Estimates, from a fitted model

Columns: ML-estimated enthalpy of formation [eV/atom]; ML-estimated volume per atom [Å³/atom]; ML-estimated thermal conductivity κ [W/(m K)]; ML-estimated Young's modulus E [GPa]; ML-estimated shear modulus [GPa]
AgH3F4, -1.5 10.89 1.19 16.3 6.2
Gd3Co0.2Ni1.8, -0.29 23.2 3.81 54 20.1
lithium disulfide, -1.1 16.98 2.45 49.6 19.9
PtPb0.95Sn0.05, -0.35 21.4 27.7 94 33.4
BaSm2Cu10P6O29, -2.1 11.79 2.01 120 46.3
Ba4Na3O10Cl9, -1.6 20.2 1.15 32.6 12.7
RbSiBrO5, -1.5 16.07 1.49 50 20.0
Si2Pd, -0.33 15.36 29.5 129 46.9
Yb2Re4Mo2O21, -2.1 16.04 2.53 72 27.4
Tb2Nd6Se3O9, -3.5 17.95 3.69 138 55
Al0.41In1.59S3, -0.9 22.7 1.21 62 23.5
Co3Pd8, -0.04 13.87 72 176 63
MgSeO4, -1.7 12.03 5.2 111 45.6
In0.87Pd1.13, -0.61 17.40 29.4 118 40.9
NaZn2TiSi2O8H, -2.5 12.25 2.21 92 34.1
PdSe3O9, -0.69 14.70 3.42 38.8 15.5
InClO, -1.7 19.05 6.3 56 22.0
Cs3PbCCl9, -1.5 31.5 0.315 14.6 5.8
CsAuSe2O8, -0.9 16.57 2.05 32.7 12.8
Mg11B8 (Pbam, no. 55), -0.14 13.94 58 129 53
Na9Al5F24, -3.6 12.01 3.39 63 25.6
Fe3O2, -1.1 10.60 6.1 136 51
F3NaZr, -3.1 13.82 2.51 75 29.8
Li6BaS4 (P42/nmc), -1.7 18.43 3.05 71 30.1